Estimated by a model fitted to DFT

Crystal & Symmetry & Case & Functional & Binding energy for Be$_\text{i}^{2+}$ + H$_\text{i}^{+}$ ⇌ (Be$_\text{i}$-H$_\text{i}$)$^{3+}$ (positive means attraction) [eV] \\
\hline
α-aluminum(III) oxide & R-3c & Be$_\text{i}$–H$_\text{i}$ & ML-estimated DFT-HSE06 & -0.45 \\